crystal; symmetry; theory; unscreened Drude plasma energy [eV]
rubidium copper scandium telluride RbCuScTe3; P2_1/m; ML-r2SCAN+rVV10; 2.12
NbFe2Mn; P4/mmm; ML-DFT-r2SCAN; 4.15
iridium platinum silicide IrPtSi; F-43m; ML-DFT-r2SCAN; 7.51
intermetallic LaMg3Al2; Immm; ML-DFT-r2SCAN; 2.28
Sc4CdC2Te; P-6m2; ML-DFT-r2SCAN; 3.31
intermetallic Y3Rh9Cu3In2; P-62m; ML-DFT-r2SCAN; 2.90
yttrium titanium silicide Y3Ti7Si4; C2/m; ML-DFT-r2SCAN; 1.74
intermetallic SrLa3In4; P4/mmm; ML-r2SCAN+rVV10; 3.44